Estimated by a model fitted to DFT

Within estimated r2SCAN+rVV10, MgBr2(0001) [P-3m1]/BAs(111)B [F-43m] is found to have a separation work of 0.21 J m-2.
Within estimated r2SCAN+rVV10, YPd3(100) [Pm-3m]/ThP(100) [Fm-3m] is found to have a separation work of 3.06 J m-2.
BaSnF6(10-10) [R-3]/NaH(100) [Fm-3m] was studied in estimated r2SCAN+rVV10, where its separation work equals 0.37 J m-2.
Within estimated r2SCAN+rVV10, P42/nmc Nb4O5(101) on Pmn21 Cu2HgSiSe4(010) (remark: this method failed a lab check: work of separation) is found to have a separation work of 1.37 J m-2.
Within estimated r2SCAN+rVV10, Nb5Si3(100) [I4/mcm]/TaON(100) [P21/c] (remark: this method failed a lab check: work of separation) is found to have a separation work of 2.26 J m-2.
V8N(110) [P42/mnm]/LaRh(001) [Cmcm] was studied in estimated r2SCAN+rVV10, where its separation work equals 3.2 J m-2.
RbLuSe2(10-14) [R-3m]/GdAlO3(001) [Pnma] was studied in estimated r2SCAN+rVV10, where its separation work equals 0.95 J m-2.
Al(001) on Ta2C(01−12) was studied in estimated r2SCAN+rVV10 (remark: this method has passed no lab check, and failed one on pairs that react), where its ideal work of separation (W_sep) equals 3.3 J m-2.
CoPt(001) [P4/mmm]/BaAgSb(10-12) [P63/mmc] was studied in estimated r2SCAN+rVV10 (remark: this method failed a lab check: work of separation), where its separation work equals 2.19 J m-2.
Within estimated r2SCAN+rVV10, ErNiSb(110) [F-43m]/CaNb2O6(010) [Pbcn] is found to have a separation work of 1.15 J m-2.
Pm-3m Ba3SnO(110) on Fm-3m Pb(100) was studied in estimated r2SCAN+rVV10, where its separation work equals 0.95 J m-2.
Within estimated r2SCAN+rVV10, Hf3Te2(001) [I4/mmm]/Zr5Te4(110) [I4/m] is found to have a separation work of 0.58 J m-2.